Output of a DFT surrogate (not simulated directly).

Within ML-DFT-r2SCAN, tetragonal MnCrNbO₆ (P4₂nm, #102) is found to have a largest effective transverse piezoelectric coefficient of a clamped film of 0.48 C/m².

rhombohedral Rb₃SI (R3, #146) was studied in ML-DFT-r2SCAN, where its largest effective transverse piezoelectric coefficient of a clamped film equals 0.142 C/m².

Within ML-DFT-r2SCAN, monoclinic Na₄BeSi₂Se₆ (C2, #5) is found to have a largest effective transverse piezoelectric coefficient of a clamped film of 0.118 C/m².

orthorhombic Ho₃AlS₆ (Cmc2₁, #36) was studied in ML-DFT-r2SCAN, where its largest effective transverse piezoelectric coefficient of a clamped film equals 0.167 C/m².

monoclinic P₂S₂O₉ (Cc, #9) was studied in ML-DFT-r2SCAN, where its largest effective transverse piezoelectric coefficient of a clamped film equals 0.42 C/m².

triclinic RaMgTi₂Ge₂O₁₀ (P1, #1) was studied in ML-DFT-r2SCAN, where its largest effective transverse piezoelectric coefficient of a clamped film equals 0.66 C/m².

Within ML-DFT-r2SCAN, tetragonal Zr₂Pd₂AlSb (I4̄2d, #122) is found to have a largest effective transverse piezoelectric coefficient of a clamped film of 0.229 C/m².

tetragonal AgZn₂DyO₄ (I4̄2m, #121) was studied in ML-DFT-r2SCAN, where its largest effective transverse piezoelectric coefficient of a clamped film equals 0.83 C/m².